Estimates, from a fitted model

For each compound: ML-estimated volume per atom V₀ [Å³]; ML-estimated melting point [K]; ML-estimated room-temperature thermal conductivity [W/(m K)]; ML-estimated Debye temperature [kelvins]; ML-estimated bulk modulus B [gigapascals]
GeH8N2Cl6 (No. 164): 14.7 410 1.20 240 13.1
Mg3B7BrO13: 9.4 1600 7.7 780 157
Ce3Ge8Pd2: 21 1400 10.8 260 88
V2EuAg2O10: 14.1 1100 2.60 310 68
Al6Rb4Ge3O17: 15.1 1600 2.71 430 61
Ag4Cs2Te3: 32 1000 0.235 130 26.1
BO6RuScZn: 10.2 1600 4.50 510 175
TmNaRb2F6: 17.0 1300 1.63 290 39.2
CdSrB5H2ClO10: 10.6 1200 1.97 460 74
CrLiClO3: 15.8 640 2.38 290 23.9
RuMgEr2 (No. 123): 23 1300 27.7 230 70
CsH4B2Si6O3F3: 16.4 700 2.22 310 20.2
EuZnBi5O10: 15.5 1300 1.36 250 78
Cu3O7PbSe: 13.2 1200 1.63 300 69
TaRbB2O6: 13.6 1500 2.96 360 56
Cu4Cr7S12: 16.6 1400 1.89 320 89